{"formula": "Nd2Ir2In", "sg": "P4/mbm", "case": "(201) slab", "xc": "ML-RPBE", "ΔE_CO* (RPBE) [eV]": -1.8}
{"formula": "Sr6Eu2C5I4N8", "sg": "P3m1", "case": "(0001) slab", "xc": "ML-r²SCAN", "ionization energy [eV]": 3.3}
{"formula": "Ba2In2Sn7", "sg": "C2/m", "case": "(101) slab", "xc": "ML-RPBE", "ΔE_CO* (RPBE) [eV]": -0.2}
{"formula": "junction between β-AlGaO3 and β-Lu0.5Y1.5O3 on β-Ga2O3(−201)", "xc": "an ML model of a dielectric-dependent hybrid + SOC", "remark": "this method failed a lab check", "VBM of β-AlGaO3 relative to β-Y1.5Lu0.5O3 [eV]": -0.6}
{"formula": "ZnAlSbTe", "sg": "Pmn2_1", "xc": "ML-HSEsol", "electronic dielectric constant": 9}
{"formula": "Na3HfV2Se6", "sg": "C2/m", "case": "Zr replacing Hf, growth conditions giving the lowest defect formation energy", "xc": "ML-r2SCAN with HSE06 band edges", "remark": "further charges may be stable", "energy of defect formation with the Fermi level at the gap centre [eV]": 0.0}
{"formula": "amorphous As64Ti36 oxynitride with 27% N", "xc": "ML-r²SCAN", "remark": "a learned potential made the glass", "estimated Eg (with band tails) [eV]": 2.0}
{"formula": "amorphous CoFeB (atomic ratio Co:Fe:B = 56:20:24)", "xc": "ML-r²SCAN", "remark": "a learned potential made the glass; the modulus is about 15% above a fully relaxed glass's", "Young modulus [GPa]": 189}